Rough figures, taken from calculations and perturbed at random.

For the orthorhombic In₄Se₃ (100)/rhombohedral GeSb₂Te₄ (0001) interface, the conduction offset (film less substrate) at the approximate r²SCAN+rVV10 with HSE06 band edges level of theory is about 0.18 eV.
The approximate r²SCAN+rVV10 with HSE06 band edges number for the conduction offset (film less substrate) of R-3c AlF3(0001) on R-3 In6WO12(0001) is 4.05 eV.
Entry for the tetragonal SnO (001)/hexagonal ZnO (11-20) interface: approximate r²SCAN+rVV10 with HSE06 band edges conduction offset (film less substrate) = -0.40 eV.
The predicted conduction offset (film less substrate) for the cubic PtP₂ (100)/cubic ZnAl₂O₄ (100) interface, using approximate r²SCAN+rVV10 with HSE06 band edges, is -2.08 eV.
With approximate r²SCAN+rVV10 with HSE06 band edges, the conduction offset (film less substrate) for the tetragonal PbTiO₃ (100)/tetragonal Bi₂OS₂ (001) interface is 1.52 eV.
Approximate r²SCAN+rVV10 with HSE06 band edges predicts the conduction offset (film less substrate) for the orthorhombic Si₂N₂O (110)/cubic SrMnO₃ (111) interface to be 4.88 eV.
This section concerns the orthorhombic GdGaO₃ (001)/cubic PrN (100) interface (remark: 4f levels left out), whose conduction offset (film less substrate) in approximate r²SCAN+rVV10 with HSE06 band edges is about 2.1 eV.
Turning to the tetragonal InGaAs₂ (112) [zincblende (110)]/cubic Ca₃SnO (110) interface, the approximate r²SCAN+rVV10 with HSE06 band edges conduction offset (film less substrate) amounts to -1.2 eV.
Approximate r²SCAN+rVV10 with HSE06 band edges | the orthorhombic Sb₂S₃ (100)/rhombohedral Ba₂NF (10-14) interface | conduction offset (film less substrate) | -0.9 eV
System: the tetragonal CuGaSe₂ (110)/tetragonal InGaSb₂ (100) [zincblende (110)] interface; functional: approximate r²SCAN+rVV10 with HSE06 band edges; conduction offset (film less substrate): about 0.24 eV.
The entry for Immm RbO(011) on C2/c Nb2O5(100) records the approximate r²SCAN+rVV10 with HSE06 band edges conduction offset (film less substrate) as about 2.58 eV.
Density functional theory with approximate r²SCAN+rVV10 with HSE06 band edges puts the conduction offset (film less substrate) for the monoclinic Ga₂Se₃ (010)/tetragonal ZnGeAs₂ (110) interface at about -0.47 eV.
Result for the cubic CaSe (100)/cubic Li₃NbO₄ (100) interface, approximate r²SCAN+rVV10 with HSE06 band edges level, conduction offset (film less substrate): 0.5 eV.
